Estimates for ideal, clean interfaces

crystal, functional, remark, interfacial work of separation [J m⁻²]
Ti2InN(0001) on LaRh2(111), ML-predicted r2SCAN+rVV10, -, 3.2
Gd2BiO2(101) on Li2S(111), ML-predicted r2SCAN+rVV10, this method failed a lab check: work of separation, 0.79